Estimates, from a fitted model

# ML-estimated refractive index; ML-estimated Debye temperature [K]; ML-estimated microhardness [GPa]
Ba0.31Mg2.69P2O8 (P21/c) is 1.59, 564, 6.0
Ti0.25Hf0.75O2 is 2.22, 474, 10.1
LaTaF8 is 1.48, 272, 2.77
NH4ZnF3 is 1.46, 387, 1.55
silver hexachloroplatinate(IV) is 2.22, 146, 0.85